Estimated by a model fitted to DFT

Formula, Functional, Remark, W_sep [J/m2]
P-3m1 Ta2C(0001) on P3221 SiO2(10-10), ML-predicted r2SCAN+rVV10, this method failed a lab check: work of separation, 3.49
film of Ir3Si(001) on TaB2(0001), ML-predicted r2SCAN+rVV10, -, 6.71
film of V2AlC(0001) on Li(100), ML-predicted r2SCAN+rVV10, -, 2.13
Pnma Cr3C2(101) on Pnma IrSi(010), ML-predicted r2SCAN+rVV10, -, 4.02
film of LaMg(100) on Cr5B3(112), ML-predicted r2SCAN+rVV10, -, 3.05
film of Pt3Te4(0001) on tetragonal HfO2(001), ML-predicted r2SCAN+rVV10, this method failed a lab check: work of separation, 0.44
film of TiN(100) on BiS2(10-1), ML-predicted r2SCAN+rVV10, this method failed a lab check: work of separation, 1.08
film of BaI2(001) on GeS(100), ML-predicted r2SCAN+rVV10, -, 0.28
film of YbSi2(10-11) on BiGaO3(001), ML-predicted r2SCAN+rVV10, this method failed a lab check: work of separation, 1.14
Pnma LaGaO3(100) on Pbam Bi2Al4O9(010), ML-predicted r2SCAN+rVV10, -, 0.63
film of Ti(0001) on CdTe(110), ML-predicted r2SCAN+rVV10, this method failed a lab check: work of separation, 2
film of Ni2In3(10-10) on AlSb(111)B, ML-predicted r2SCAN+rVV10, this method failed a lab check: work of separation, 1.77
film of PrHg(110) on PdGa(110), ML-predicted r2SCAN+rVV10, -, 2.51
R-3m AgInO2(11-20) on R-3m RbErS2(10-14), ML-predicted r2SCAN+rVV10, -, 0.89
film of Au(111) on Rb2HgO2(001), ML-predicted r2SCAN+rVV10, this method failed a lab check: work of separation, 0.39
film of WN(0001) on Tm2O2S(0001), ML-predicted r2SCAN+rVV10, this method failed a lab check: work of separation, 2.69
film of cubic TaN(100) on PtSn(10-11), ML-predicted r2SCAN+rVV10, -, 2.1
film of hexagonal La(0001) on TiAl(101), ML-predicted r2SCAN+rVV10, -, 2.4
Fm-3m Au(110) on Fm-3m KCl(110), ML-predicted r2SCAN+rVV10, this method failed a lab check: work of separation, 0.49
I-4 ZnGa2Se4(100) on I4/mmm Sr3Ti2O7(001), ML-predicted r2SCAN+rVV10, -, 0.26
film of SrGa4(101) on WSi2(101), ML-predicted r2SCAN+rVV10, -, 2.34
film of CsICl2(10-11) on CuInSe2(101), ML-predicted r2SCAN+rVV10, -, 0.65
RuAl(110) on PdCoO2(01−12) (delafossite structure), ML-predicted r2SCAN+rVV10, "this method has passed no lab check, and failed one on pairs that react", 2.81
Co(0001) on LiCl(110) (rock salt structure), ML-predicted r2SCAN+rVV10, this method failed a lab check: a work of adhesion's change between two substrates, 0.62